Surrogate-model predictions

[ML-estimated r2SCAN+rVV10] hexagonal Ru7B3(11-20)/hexagonal TaSi2(10-10): interfacial work of separation = 5.2 J m⁻²
[ML-estimated r2SCAN+rVV10] body-centered tetragonal In(101)/rhombohedral Bi(0001): interfacial work of separation = 0.6 J m⁻²
[ML-estimated r2SCAN+rVV10] orthorhombic SrN6(011)/cubic PbS(110): interfacial work of separation = 0.5 J m⁻²
[ML-estimated r2SCAN+rVV10] cubic LaRh2(111)/cubic CoSi2(110): interfacial work of separation = 3.1 J m⁻²
[ML-estimated r2SCAN+rVV10] orthorhombic Pd3B(001)/cubic TiPtSn(110) (remark: this method failed a lab check: work of separation): interfacial work of separation = 3.1 J m⁻²
[ML-estimated r2SCAN+rVV10] α-Mg3Sb2(10-11)/rhombohedral KErTe2(10-11): interfacial work of separation = 0.6 J m⁻²
[ML-estimated r2SCAN+rVV10] tetragonal AlInP2(001) [zincblende (100)]/cubic C(100): interfacial work of separation = 3.1 J m⁻²
[ML-estimated r2SCAN+rVV10] hexagonal Sr(0001)/cubic YZn(100): interfacial work of separation = 1.7 J m⁻²
[ML-estimated r2SCAN+rVV10] trigonal BaMg2P2(0001)/tetragonal WO3(001): interfacial work of separation = 0.8 J m⁻²
[ML-estimated r2SCAN+rVV10] hexagonal AuSn(10-10)/hexagonal LiPd(10-10): interfacial work of separation = 2.3 J m⁻²
[ML-estimated r2SCAN+rVV10] hexagonal WC(10-10)/cubic ZnGa2O4(100) (remark: this method failed a lab check: work of separation): interfacial work of separation = 1.8 J m⁻²
[ML-estimated r2SCAN+rVV10] P21/c LaTaO4(100) on P63/mmc LiO(11-20): interfacial work of separation = 1.5 J m⁻²
[ML-estimated r2SCAN+rVV10] monoclinic Ni3Sn4(001)/orthorhombic Sr3P4(100) (remark: this method failed a lab check: work of separation): interfacial work of separation = 1.3 J m⁻²
[ML-estimated r2SCAN+rVV10] Pbcn W2C(010) on P6222 NbGe2(10-10): interfacial work of separation = 4.2 J m⁻²
[ML-estimated r2SCAN+rVV10] Ce(111)/LaAlO3(11−20) (remark: this method failed a lab check: a work of adhesion's change between two substrates): interfacial work of separation = 1.9 J m⁻²
[ML-estimated r2SCAN+rVV10] cubic BaNbO3(111)/ε-GaSe(0001) (remark: this method failed a lab check: work of separation): interfacial work of separation = 0.9 J m⁻²